Estimated by a model fitted to DFT

* monoclinic ZrO2, nearest-neighbour configuration of Na substituting for Zr and interstitial Be: ML-predicted HSE06 stabilization energy of the pair in Na_Zr(-1) + Be_i(+2) → Na_Zr–Be_i(+1) 1.01 eV
* monoclinic HfO2 (P21/c), Sc on Hf's site next to interstitial vanadium (V, which isn't a vacancy): ML-estimated HSE06 hybrid DFT binding energy (positive if they attract) (between neutral defects) 4.01 eV
* β-Si3N4, B_Si substitution next to substitutional C on the Si sublattice: ML-HSE06 complex binding energy, B_Si(-1) + C_Si(-2) → B_Si–C_Si(-3) -0.6 eV